Properties predicted by machine learning for known or invented materials (not simulated directly):

ML-DFT-r2SCAN run on Na4BeU3N8 in R-3m finished: me*[001] = 8.1 m₀
ML-r²SCAN+rVV10 run on KRb7Sr6Br20 in Pbcm, #57 finished: me*[001] = 0.38 m₀
ML-r²SCAN+rVV10 run on AgInSb2Se5 in Cmc21 finished: me*[001] = 0.55 m₀
ML-r²SCAN+rVV10 run on PdSbSe2Br in Pnma, #62 finished: me*[001] = 0.62 m₀
ML-DFT-r2SCAN run on Rb2LiCoH6 in P-3m1, #164 finished: me*[001] = 1.10 m₀
ML-DFT-r2SCAN run on Tl3AgCr2O8 in P-3m1 finished: me*[001] = 3.9 m₀
ML-r²SCAN+U+rVV10 run on Na3Ce2Mn3In3Br23 in P312, #149 finished: me*[001] = 0.77 m₀
ML-r²SCAN+U run on TiBr2F in Immm, #71 finished: me*[001] = 10.2 m₀
ML-DFT-r2SCAN run on Bi2CuPdO6 in R3, #146 finished: me*[001] = 1.22 m₀
ML-r²SCAN+rVV10 run on BaB2N2F2 in P-3, #147 finished: me*[001] = 1.45 m₀
ML-DFT-r2SCAN run on SrPuF5 in P4/mmm, #123 finished: me*[001] = 21.5 m₀
ML-r²SCAN+rVV10 run on Cs3AsTh2Te6 in C2/m, #12 finished: me*[001] = 1.16 m₀
ML-DFT-r2SCAN run on LiUO2 in R-3m finished: me*[001] = 1.51 m₀
ML-r²SCAN+rVV10 run on Mg3P2 (magnesium phosphide) in I-42d, #122 finished: me*[001] = 0.50 m₀
ML-r²SCAN+rVV10 run on LiIrUS4 in Imma finished: me*[001] = 4.7 m₀
ML-r²SCAN+U run on SrPm2PbO6 in R3c, #161 finished: me*[001] = 0.62 m₀
ML-DFT-r2SCAN run on RbPuO(PO4) in C2/c, #15 finished: me*[001] = 1.26 m₀
ML-r²SCAN+rVV10 run on CsKPb2Cl6 in Amm2, #38 finished: me*[001] = 0.54 m₀
ML-DFT-r2SCAN run on BaLaCuS3 in Cmcm finished: me*[001] = 1.13 m₀
ML-r²SCAN+rVV10 run on MgCdSn2As4 in I-42m, #121 finished: me*[001] = 0.062 m₀
ML-DFT-r2SCAN run on BaLa4Si3O13 in I4mm finished: me*[001] = 4.4 m₀
ML-DFT-r2SCAN run on Ba2SnS3F2 in Pnma, #62 finished: me*[001] = 1.57 m₀
ML-DFT-r2SCAN run on ZrSnGe2Bi2Sb2O16 in P-31c, #163 finished: me*[001] = 0.80 m₀
ML-DFT-r2SCAN run on Hg6Mo2IrO12 in P-1, #2 finished: me*[001] = 1.66 m₀
ML-DFT-r2SCAN run on Ca7Br2F12 in P-6 finished: me*[001] = 0.59 m₀
ML-r²SCAN+rVV10 run on Cu2Mg(NH3)2(CN)6 in P-3m1 finished: me*[001] = 3.8 m₀
ML-r²SCAN+rVV10 run on Cs3CuF5 in Ibam, #72 finished: me*[001] = 26.6 m₀
ML-r²SCAN+rVV10 run on La2YGaTe5 in Cmc21, #36 finished: me*[001] = 0.35 m₀
ML-DFT-r2SCAN run on NaSeH in R3m, #160 finished: me*[001] = 0.31 m₀
ML-DFT-r2SCAN run on Ba3Cd2Sc2P2O5 in P-1, #2 finished: me*[001] = 0.89 m₀
ML-DFT-r2SCAN run on Zn2CdSi2O6 in R-3m finished: me*[001] = 0.59 m₀
ML-r²SCAN+rVV10 run on In3BSe6 in Cmc21, #36 finished: me*[001] = 0.188 m₀